Estimated by a model fitted to DFT

Crystal  Functional  Remark  Work per unit area to separate the interface into two free surfaces [J/m2]
P21/m Nb2Se3(10-1) on I4/mmm La2O2Te(101)  ML-estimated r2SCAN+rVV10  this method failed a lab check: work of separation  0.57
cubic YbIn(110)/orthorhombic PtSi(101)  ML-estimated r2SCAN+rVV10  -  2.82
orthorhombic SrZnO₂(101)/rhombohedral CdCl₂(0001)  ML-estimated r2SCAN+rVV10  -  0.36
hexagonal Zr₅Ge₃(0001)/hexagonal AlB₂(0001)  ML-estimated r2SCAN+rVV10  -  3.63
P63/mmc Pr(0001) on Cmc21 WP2(021)  ML-estimated r2SCAN+rVV10  -  3.27
cubic Pt(111)/hexagonal Mg(10-11)  ML-estimated r2SCAN+rVV10  -  3.9
I-42d CuGaS2(110) on Fm-3m PbF2(110)  ML-estimated r2SCAN+rVV10  -  0.51
monoclinic Sr₂B₂O₅(001)/hexagonal AlN(11-20)  ML-estimated r2SCAN+rVV10  -  1.41